Output of a DFT surrogate (not calculations):

[ML-DFT-r2SCAN] ZnNb2Ta10Sb5 (P4/nmm), (102) facet: WF = 4.1 eV
[ML-DFT-r2SCAN] SnAu2Ag8 (C2/m), (20-1) facet: WF = 4.5 eV
[ML-DFT-r2SCAN] InZnMg5 (P4/mmm), (001) facet: WF = 3.8 eV
[ML-DFT-r2SCAN] Ni21GaLa7SbP14 (Cm), (001) facet: WF = 3.4 eV